At the ML-r2SCAN meta-GGA level, the SiO2–LuHf interface (remark: a learned potential made the glass) shows a work of adhesion W_ad for rigid separation of 3.27 J m⁻².

At the ML-r2SCAN meta-GGA level, the HfO2–crystalline IrRu interface (remark: a learned potential made the glass) shows a work of adhesion W_ad for rigid separation of 1.53 J m⁻².